Values estimated by a neural network for possibly hypothetical materials (not simulated directly).

Formula  Functional  Result
film of MgF₂(110) on CoF₂(100)  ML-r2SCAN+rVV10 with HSE06 band edges  valence band discontinuity ΔEv (positive if higher in MgF₂) -2.9 eV
Fm-3m AgCl(100) on Fm-3m CsF(100), fit 2  ML-r2SCAN+rVV10 with HSE06 band edges  valence band discontinuity ΔEv (positive if higher in AgCl) 2.3 eV
I-4 ZnIn2Se4(100) on I-4 Cu2ZnSnS4(100)  ML-r2SCAN+rVV10 with HSE06 band edges  valence band discontinuity ΔEv (positive if higher in ZnIn₂Se₄) -0.4 eV
film of AlInN₂(110) [wurtzite (10-10)] on BeO₂H₂(011)  ML-r2SCAN+rVV10 with HSE06 band edges  valence band discontinuity ΔEv (positive if higher in AlInN₂) 2.6 eV
film of CaCd₂P₂(0001) on CaAgP(101̄0)  ML-r2SCAN+rVV10 with HSE06 band edges  valence band discontinuity ΔEv (positive if higher in CaCd₂P₂) -1.0 eV
film of SrF₂(110) on cubic CdSe(110)  ML-r2SCAN+rVV10 with HSE06 band edges  valence band discontinuity ΔEv (positive if higher in SrF₂) -4.0 eV
film of CaMg₂N₂(101̄1) on MoSe₂(0001)  ML-r2SCAN+rVV10 with HSE06 band edges  valence band discontinuity ΔEv (positive if higher in CaMg₂N₂) 0.6 eV
P-3m1 SnS2(0001) on I41/amd LuPO4(100)  ML-r2SCAN+rVV10 with HSE06 band edges  valence band discontinuity ΔEv (positive if higher in SnS₂) 1.6 eV
film of ZnSiAs₂(110) on K₂SiF₆(111)  ML-r2SCAN+rVV10 with HSE06 band edges  valence band discontinuity ΔEv (positive if higher in ZnSiAs₂) 4.3 eV
film of SrMoO₄(001) on Rb₂TeCl₆(100)  ML-r2SCAN+rVV10 with HSE06 band edges  valence band discontinuity ΔEv (positive if higher in SrMoO₄) -1.5 eV
film of trigonal Si₃N₄(101̄0) on La₂Hf₂O₇(110)  ML-r2SCAN+rVV10 with HSE06 band edges  valence band discontinuity ΔEv (positive if higher in Si₃N₄) 1.4 eV
film of ScAlN₂(110) [wurtzite (10-10)] on BeSe(110)  ML-r2SCAN+rVV10 with HSE06 band edges  valence band discontinuity ΔEv (positive if higher in ScAlN₂) -1.1 eV
film of rhombohedral MoS₂(0001) on CaAl₄O₇(100)  ML-r2SCAN+rVV10 with HSE06 band edges  valence band discontinuity ΔEv (positive if higher in MoS₂) 1.4 eV
film of Sr₃P₂O₈(011̄2) on ZnSe(110)  ML-r2SCAN+rVV10 with HSE06 band edges  valence band discontinuity ΔEv (positive if higher in Sr₃P₂O₈) -2.6 eV
film of tetragonal ZrO₂(001) on FeGe(100) [P2₁3]  ML-r2SCAN+rVV10 with HSE06 band edges  valence band discontinuity ΔEv (positive if higher in ZrO₂) -3.6 eV
film of Ag₂BaS₂(0001) on InF₃(0001)  ML-r2SCAN+rVV10 with HSE06 band edges  valence band discontinuity ΔEv (positive if higher in Ag₂BaS₂) 4.2 eV
R-3m NaRhO2(0001) on R-3 CaSnO3(0001)  ML-r2SCAN+rVV10 with HSE06 band edges  valence band discontinuity ΔEv (positive if higher in NaRhO₂) 2.5 eV
film of RuP₂(010) on CsPbCl₃(100)  ML-r2SCAN+rVV10 with HSE06 band edges  valence band discontinuity ΔEv (positive if higher in RuP₂) -0.4 eV
film of MgSb₂O₆(100) on BaGeO₃(001)  ML-r2SCAN+rVV10 with HSE06 band edges  valence band discontinuity ΔEv (positive if higher in MgSb₂O₆) 0.2 eV
Pnma MoO3(100) on I4/mcm KN3(112)  ML-r2SCAN+rVV10 with HSE06 band edges  valence band discontinuity ΔEv (positive if higher in MoO₃) -2.3 eV
film of SrV₂O₆(100) on SrS(100)  ML-r2SCAN+rVV10 with HSE06 band edges  valence band discontinuity ΔEv (positive if higher in SrV₂O₆) -3.4 eV
film of Cs₂S₃(110) on InN(112̄0)  ML-r2SCAN+rVV10 with HSE06 band edges  valence band discontinuity ΔEv (positive if higher in Cs₂S₃) 0.3 eV
I-42m Cu2HgSiTe4(001) on P63/mmc InSe(0001)  ML-r2SCAN+rVV10 with HSE06 band edges  valence band discontinuity ΔEv (positive if higher in Cu₂HgSiTe₄) 1.2 eV
film of tetragonal HfO₂(001) on CuInSe₂(110)  ML-r2SCAN+rVV10 with HSE06 band edges  valence band discontinuity ΔEv (positive if higher in HfO₂) -3.4 eV
film of CuAlS₂(110) on SrMg₂N₂(101̄1)  ML-r2SCAN+rVV10 with HSE06 band edges  valence band discontinuity ΔEv (positive if higher in CuAlS₂) -0.6 eV
P-4m2 Si3Ge(110) [diamond structure (100)] on Fm-3m CsF(100)  ML-r2SCAN+rVV10 with HSE06 band edges  valence band discontinuity ΔEv (positive if higher in Si₃Ge) 4.8 eV
film of CuAlSe₂(110) on GeSe(001)  ML-r2SCAN+rVV10 with HSE06 band edges  valence band discontinuity ΔEv (positive if higher in CuAlSe₂) -0.5 eV
film of Ca₃BiN(110) on hexagonal BN(0001)  ML-r2SCAN+rVV10 with HSE06 band edges  valence band discontinuity ΔEv (positive if higher in Ca₃BiN) 4.9 eV
film of rhombohedral MoS₂(0001) on BiO₂(111)  ML-r2SCAN+rVV10 with HSE06 band edges  valence band discontinuity ΔEv (positive if higher in MoS₂) 1.7 eV
film of GeAsSe(001) on La₂Sn₂O₇(100)  ML-r2SCAN+rVV10 with HSE06 band edges  valence band discontinuity ΔEv (positive if higher in GeAsSe) 0.7 eV
film of LiRhO₂(101̄4) on Mg₃NF₃(100)  ML-r2SCAN+rVV10 with HSE06 band edges  valence band discontinuity ΔEv (positive if higher in LiRhO₂) 1.0 eV
P4/nmm Bi2OS2(001) on I41/amd TiO2(112)  ML-r2SCAN+rVV10 with HSE06 band edges  valence band discontinuity ΔEv (positive if higher in Bi₂OS₂) 2.6 eV